Properties predicted by machine learning for real and hypothetical materials.

[ML-r2SCAN] cadmium selenide (0001)/CoGa3 interface: interface energy E_int = 0.54 J m-2
[ML-r2SCAN] CoAl3 (No. 223): ω_p = 2.77 eV